Compound & Space group & System & Theory & Heat of solution from its element [eV] \\
\hline
wolfram & Pm-3n & Si at infinite dilution & ML-DFT (r2SCAN) & 0.19 \\
V & Im-3m & dilute Ru solute & ML-DFT (r2SCAN) & -1.29 \\
elemental bismuth & I4$_{1}$/amd & W at infinite dilution & ML-DFT (r2SCAN) & 3.44 \\
aluminium & Fm-3m & Ag at infinite dilution & ML-DFT (r2SCAN) & 0.21 \\
cobalt metal & P6$_{3}$/mmc & W at infinite dilution & ML-DFT (r2SCAN) & 0.47 \\
technetium & Fm-3m & Ge at infinite dilution & ML-DFT (r2SCAN) & -0.33 \\
molybdenum & P6$_{3}$/mmc & Zr at infinite dilution & ML-DFT (r2SCAN) & 0.14 \\
fcc gold & - & Y at infinite dilution & ML-DFT (r2SCAN) & -2.72 \\